Surrogate-model predictions

## P6/mmm NbAu2(11-20) on Fm-3m Au(111)
estimated r²SCAN+rVV10 results
work of interfacial separation: 2.98 J/m²

## Immm V₃B₄ (112)/I4₁/amd TiO₂ (101) junction
estimated r²SCAN+rVV10 results
remark: this method failed a lab check: work of separation
work of interfacial separation: 1.33 J/m²